Surrogate-model predictions

* α-quartz SiO2, interstitial Be atom paired with P at a site normally held by Si at nearest-neighbour distance: surrogate HSE06 (remark: shallow levels aren't counted) transition level above valence band (+3/+1) 2.76 eV
* 2H-AlN, Ti_Al substitutional defect in the first coordination shell of an extra Be atom between lattice sites: surrogate HSE06 (remark: shallow levels aren't counted) ε(+3/+2) − E_V 2.03 eV
* SiGe, ordered as zinc blende (the real alloy is random), bismuth on the silicon site paired with an oxygen interstitial: estimated HSE06 (remark: shallow levels aren't counted) energy of the +1/-1 transition above the valence band top 1.03 eV
* 2H-WSe2, first-neighbour pair formed by interstitial Se and Hf substituting for W: surrogate HSE06 (remark: shallow levels aren't counted) thermodynamic 0/-1 level above the valence band 0.28 eV